Surrogate-model predictions

compound, functional, remark, ideal work of separation [J/m^2]
Fm-3m VH2(111) on F-43m AlAs(110), surrogate r2SCAN+rVV10, this method failed a lab check: work of separation, 0.91
Ir(001) on a TaC(110) substrate, surrogate r2SCAN+rVV10, "this method has passed no lab check, and failed one on pairs that react", 5.76